A fitted model's guesses (not first-principles results).

LaAl₂F₉ in #164
functional: ML-r2SCAN+U and HSE06
clamped-ion dielectric permittivity ε(∞): 1.96

a-Co₀.₈₁Zr₀.₁₄Ta₀.₀₅
functional: ML-DFT-r2SCAN
remark: a learned potential made the glass
per-atom formation energy: 0.00 eV/atom

amorphous Si73Zn18Y9 oxide
functional: ML-r2SCAN with HSE06's shift
remark: a learned potential made the glass; this method failed a lab check
predicted Tauc gap: 5.64 eV

TiSi-terminated Mn5Si3-structured Ti₅Si₃(0001) covered by Cu₃Au(111)
functional: ML-r2SCAN+rVV10
remark: this method failed a lab check
interface separation energy: 2.98 J m⁻²

Mn₂CaAs₂ in #163
functional: ML-r2SCAN+rVV10
static εr: 15.0

URbCs₂Se₄ in #10
functional: ML-DFT-r2SCAN
predicted band-gap energy: 0.87 eV

Si(110) covered by FePt, with segregated C
functional: ML-r2SCAN with HSE06 band edges
remark: this method failed a lab check
electron Schottky barrier: 0.68 eV

Pt₃IrTi₂Si₄ in #115
functional: ML-DFT-r2SCAN
incompressibility: 204 GPa

HfAl₄Ge₅ in #79, (110)-oriented surface
functional: ML-DFT-r2SCAN
WF: 4.44 eV

a-Hf49Ag29Se22
functional: ML-r2SCAN+rVV10
remark: a learned potential made the glass
E-modulus: 77 GPa

AgInSe₂ (silver indium selenide) in #122, vanadium atom occupying an indium lattice site, in the growth that favours it most
functional: ML-r2SCAN+rVV10 with HSE06 band edges
remark: further charges may be stable
formation energy (EF = Eg/2): 0.75 eV

Ba3(BO3)2 in R-3c, interstitial Ba, in the growth that favours it most
functional: ML-r2SCAN with HSE06 band edges
remark: further charges may be stable
formation energy (EF = Eg/2): 2.40 eV